Machine-learning estimates, not calculations

P21/m V2O5(001) on Pnma LaYO3(001) was studied in ML-predicted r2SCAN+rVV10, where its work of separation equals 1 J/m².
F-43m BAs(110) on Fm-3m PbTe(110) was studied in ML-predicted r2SCAN+rVV10, where its work of separation equals 0.9 J/m².
rhombohedral Ni3Se2(10-11) on top of hexagonal LaSeF(10-10) was studied in ML-predicted r2SCAN+rVV10 (remark: this method failed a lab check: work of separation), where its work of separation equals 0.6 J/m².
Within ML-predicted r2SCAN+rVV10, rock salt-type SrO(001) with a Mo(110) overlayer (remark: this method failed a lab check: a work of adhesion's change between two substrates) is found to have a work of separation of 1.1 J/m².
Within ML-predicted r2SCAN+rVV10, K(110) on ZrSi(111) (FeB structure) (remark: this method has passed no lab check, and failed one on pairs that react) is found to have a work of separation of 0.9 J/m².
Pm-3m ZrRh3(111) on R-3c Ga2O3(01-12) was studied in ML-predicted r2SCAN+rVV10 (remark: this method failed a lab check: work of separation), where its work of separation equals 2.5 J/m².
Within ML-predicted r2SCAN+rVV10, orthorhombic NbB(010) on top of tetragonal Mo3B2(110) is found to have a work of separation of 5.6 J/m².
Within ML-predicted r2SCAN+rVV10, hexagonal PbI2(0001) [4H polytype] on top of cubic Na2S(111) is found to have a work of separation of 0.2 J/m².